Estimated by a model fitted to DFT

At the ML-estimated DFT-HSE06 level, the W$_\text{Mo}$–Mn$_\text{i}$ pair in 2H-molybdenum(IV) sulfide (P6$_{3}$/mmc, No. 194) (remark: shallow levels aren't counted) shows a (2+/1+) defect level above the top of the valence band of 0.82 eV.
According to ML-predicted DFT-HSE06, Sc on Si's site next to interstitial Li in α-quartz SiO2 (P3221) (remark: shallow levels aren't counted) has a (1+/0) defect level above the top of the valence band of 0.57 eV.
At the ML-DFT-HSE06 level, the P$_\text{Si}$–S$_\text{C}$ pair in 3C-carborundum (F$\bar{4}$3m, No. 216) (remark: shallow levels aren't counted) shows a (2+/1+) defect level above the top of the valence band of 1.59 eV.
At the ML-DFT-HSE06 level, the Re$_\text{Zn}$–Be$_\text{i}$ pair in zinc(II) oxide (remark: shallow levels aren't counted) shows a (3+/2+) defect level above the top of the valence band of 2.01 eV.
According to ML-DFT-HSE06, the Be$_\text{C}$–Li$_\text{i}$ pair in diamond (carbon) (remark: shallow levels aren't counted) has a (1+/0) defect level above the top of the valence band of 0.37 eV.
At the surrogate DFT-HSE06 level, the Ca$_\text{Sn}$–Si$_\text{O}$ pair in rutile stannic oxide (P4$_{2}$/mnm, No. 136) (remark: shallow levels aren't counted) shows a (2+/0) defect level above the top of the valence band of 2.4 eV.
At the ML-DFT-HSE06 level, the Cu$_\text{i}$–H$_\text{i}$ pair in hafnium dioxide (Pca2$_{1}$, No. 29) (remark: shallow levels aren't counted) shows a (0/2-) defect level above the top of the valence band of 5.07 eV.
According to ML-predicted DFT-HSE06, the Ba$_\text{Ga}$–Fe$_\text{i}$ pair in β-gallia (remark: shallow levels aren't counted) has a (1+/0) defect level above the top of the valence band of 2.63 eV.
At the surrogate DFT-HSE06 level, C on Ga's site next to F on As's site in zinc-blende GaAs (F-43m) (remark: shallow levels aren't counted) shows a (3+/2+) defect level above the top of the valence band of 0.29 eV.
At the ML-DFT-HSE06 level, the Cd$_\text{In}$–Sc$_\text{In}$ pair in bixbyite indium sesquioxide (Ia$\bar{3}$, No. 206) (remark: shallow levels aren't counted) shows a (1+/0) defect level above the top of the valence band of 0.54 eV.
At the ML-DFT-HSE06 level, the K$_\text{Sn}$–Te$_\text{O}$ pair in romarchite (stannous oxide) (remark: shallow levels aren't counted) shows a (0/1-) defect level above the top of the valence band of 0.37 eV.
According to surrogate DFT-HSE06, the Hf$_\text{Ti}$–W$_\text{Ti}$ pair in antiferrodistortive strontium titanium oxide (remark: shallow levels aren't counted) has a (1+/0) defect level above the top of the valence band of 3.28 eV.
At the ML-predicted DFT-HSE06 level, Al on Ge's site next to La on Ge's site in rutile GeO2 (P42/mnm) (remark: shallow levels aren't counted) shows a (0/1-) defect level above the top of the valence band of 0.96 eV.
According to surrogate DFT-HSE06, the K$_\text{i}$–N$_\text{i}$ pair in aluminium nitride (remark: shallow levels aren't counted) has a (1+/0) defect level above the top of the valence band of 1.99 eV.
According to ML-predicted DFT-HSE06, the Hf$_\text{Ga}$–Ti$_\text{Ga}$ pair in gallium(III) phosphide (remark: shallow levels aren't counted) has a (1+/0) defect level above the top of the valence band of 1.5 eV.
According to ML-predicted DFT-HSE06, Ag on B's site next to C on As's site in cubic BAs (F-43m) (remark: shallow levels aren't counted) has a (0/1-) defect level above the top of the valence band of 0.67 eV.